Values estimated by a neural network for known or invented materials (not calculations).

We ran ML-r2SCAN on the ZrCo₂/GaN(0001̄) interface and found that its γ_int is 0.36 J m⁻².